# Machine-learning estimates for real and hypothetical materials

We ran ML-r2SCAN+rVV10 with HSE06 band edges on Pnma ZrPtGe(001) on F-43m CdSe(110) (remark: this method failed a lab check) and found that its electron barrier is -0.27 eV.
We ran ML-r2SCAN with HSE06 band edges on substitutional Mn on the Sc site in orthorhombic SrCuScSe2S (space group No. 63) (remark: further charges may be stable) and found that its transition level above valence band (0/-1) is 0.49 eV.
We ran ML-r2SCAN+rVV10 on SrGaSb (space group Pnma) (remark: without LO-TO splitting) and found that its highest zone-center phonon is 192 cm-1.
When substitutional vanadium on the In site in monoclinic Li9In3B2O12 (space group No. 5) (defect formation energy minimized over growth conditions) is calculated with ML-r2SCAN with HSE06 band edges (remark: further charges may be stable), the formation energy with Fermi level in mid gap is 0.11 eV.
When Sr3Mg2Nb8Zn4Ga15 (space group P-3m1) is calculated with ML-r2SCAN, the formation energy is -0.35 eV/atom.
We ran ML-PBEsol on monoclinic SrGa4SiN6 (space group No. 8) and found that its static dielectric constant is 14.5.
We ran ML-r2SCAN+rVV10 on Ge8Te7Se25S60 glass (at.%) (remark: a learned potential made the glass) and found that its Young's modulus is 11.4 GPa.
When a dilute Se impurity in aluminum (Al) is calculated with ML-r2SCAN, the heat of solution from its element is 1.04 eV.
We ran ML-r2SCAN on the Ni host with Ge solute at T = 500 K and found that its free energy of segregation to grain boundaries is -0.38 eV.
We ran ML-r2SCAN+D4 on trigonal niobium subcarbide (Nb2C) (space group No. 164) and found that its formation energy is -0.56 eV/atom.
We ran ML-r2SCAN with HSE06's shift on (SnO2)0.813(Ga2O3)0.099(TiO2)0.088 glass (remark: a learned potential made the glass; this method failed a lab check) and found that its predicted Tauc gap is 2.64 eV.
When the palladium (001)–ζ-Fe2N-type divanadium carbide (110) interface is calculated with ML-r2SCAN+rVV10 (remark: this method failed a lab check), the work of separation is 4.61 J/m².
We ran ML-r2SCAN on monoclinic LiHfNb3N4O4 (space group No. 13) and found that its electron effective mass is 1.30 m_e.
When tetragonal CaCe2ZnS5 (space group No. 140) is calculated with ML-HSE06, the electronic permittivity is 6.15.
When Zr2Mn7Ge2 (space group P2/m) is calculated with ML-r2SCAN, the plasma frequency is 1.65 eV.
We ran ML-HSE06+SOC on Al0.125Ga0.875N/In0.25Ga0.75N on ZnO(0001) (remark: this method failed a lab check) and found that its hole barrier from the first layer into the second is -0.28 eV.
We ran ML-r2SCAN on amorphous Fe70Si17Hf13 (remark: a learned potential made the glass) and found that its formation energy is -0.11 eV/atom.
When bilayer FeO(OH) is calculated with ML-r2SCAN+rVV10 (remark: this method failed a lab check), the work of separation is 0.912 J/m².
We ran ML-r2SCAN+rVV10 on a learned potential's paths on V_{Be} migration in rhombohedral Be4OSe3 (space group No. 160) (ion charge: 2, path: the easiest) and found that its migration barrier is 1.29 eV.
When a sodium tantalate/K0.5Ag0.5Ta0.75Sb0.25O3 heterostructure, pseudomorphic on LaAlO3(001) is calculated with an ML model of a dielectric-dependent hybrid+SOC (remark: this method failed a lab check), the hole barrier from the first layer into the second is -0.65 eV.
When the copper (111)–YB-terminated aluminium diboride-type yttrium diboride (11−21) interface is calculated with ML-r2SCAN+rVV10 (remark: this method failed a lab check), the work of separation is 2.90 J/m².
We ran ML-HSE06+SOC on an InGaN (In content 25%)/AlGaN (Al content 43.75%) heterostructure, pseudomorphic on AlN(0001) (remark: this method failed a lab check) and found that its electron barrier from the first layer into the second is 1.26 eV.
When orthorhombic KAcMn4As4 (space group No. 35) is calculated with ML-HSE06, the predicted band gap is 1.23 eV.
When monoclinic Sn4SbPTe4 (space group No. 12) is calculated with ML-r2SCAN, the formation energy is -0.14 eV/atom.
When substitutional Fe on the Mg site in hexagonal MgNi4S5 (space group No. 194) is calculated with ML-r2SCAN+rVV10 with HSE06 band edges (remark: further charges may be stable), the transition level above valence band (+1/0) is 0.63 eV.
We ran ML-r2SCAN with HSE06 band edges on substitutional Pb on the Tl site in monoclinic Ca3TiTl2O8 (space group No. 14) (remark: further charges may be stable) and found that its transition level above valence band (0/-1) is 2.30 eV.
We ran ML-r2SCAN on the Ru host with La solute at T = 650 K and found that its free energy of segregation to grain boundaries is -1.60 eV.
When substitutional Ir on the Sc site in cubic scandium mononitride (ScN) (space group No. 225) (defect formation energy minimized over growth conditions) is calculated with ML-r2SCAN with HSE06 band edges (remark: further charges may be stable), the formation energy with Fermi level in mid gap is 3.10 eV.
When orthorhombic NaAgPbBr4 (space group No. 74) is calculated with ML-r2SCAN+rVV10, the hole mass is 1.71 m_e.
When (SrO)0.697(Al2O3)0.124(SiO2)0.18 glass is calculated with ML-r2SCAN (remark: a learned potential made the glass), the formation energy is -3.15 eV/atom.
When (ZrO2)0.719(ZnO)0.24(In2O3)0.042 glass is calculated with ML-r2SCAN+rVV10 (remark: a learned potential made the glass), the Young's modulus is 128 GPa.
We ran ML-r2SCAN+rVV10 on Si2CN4 (100) [Aea2] on barium titanate (010) [Amm2] (remark: this method failed a lab check) and found that its work of separation is 1.77 J/m².